Wherever a method is named below, the value is a machine-learned estimate of what it would give, not a calculation or measurement. Some random noise has been added.

Property: binding energy of the complex for neutral pair from neutral constituents (> 0 is attractive); system: the Pd–Ag complex (Pd<sub>Ge</sub>–Ag<sub>i</sub>) in zinc-blende SiGe (an ordered alloy); estimated hybrid DFT (HSE06) value: about 2.24 eV.
The short answer is that the estimated DFT (r2SCAN) best-site segregation energy (interface minus semiconductor interior) for Se substituting for Ge located at the Ge(100)/PdIn boundary (remark: an idealized interface) is about -1.9 eV.
[estimated DFT (r2SCAN)] The relaxed separation energy per unit area for the Cu(111)/Ti-terminated Ti₂SC(0001) (211 MAX type) interface with 11.3 Zr atoms per square nanometre (remark: not checked against measurements) is about 3.5 J/m^2.
The value we adopt for the estimated DFT (r2SCAN) work of adhesion (energy per area to part the interface into relaxed surfaces, leaving the impurity where the energy is lower) of CuAu(101) deposited over 1.0e15 S atoms per square centimetre on TiSi(210) (FeB type) (remark: not checked against measurements) is 0.3 J/m^2.
The table lists the estimated hybrid DFT (HSE06) E_bind (> 0 is attractive) for neutral defects for a defect pair of a substitutional hydrogen impurity at the carbon site and a substitutional bismuth impurity at the carbon site (HC–BiC) in 4H-carborundum (P6₃mc) as 3.8 eV.
Going by estimated hybrid DFT (HSE06), the E_b for neutral pair from neutral constituents (> 0 is attractive) for Ru on Si's site next to interstitial Cl in diamond cubic Si (Fd-3m) should be 0.4 eV.
Using estimated DFT (r2SCAN), we find that the interfacial dopant segregation energy for an interface between Ru (hcp) and Ge(111) containing a single S interstitial (remark: an idealized interface) is -2.51 eV.
If estimated hybrid DFT (HSE06) is used for a defect pair of an Al interstitial defect and a Ni interstitial defect in wurtzite gallium nitride (P6_3mc), the resulting pair binding energy (neutral defects, > 0 is attractive) is about 1.5 eV.
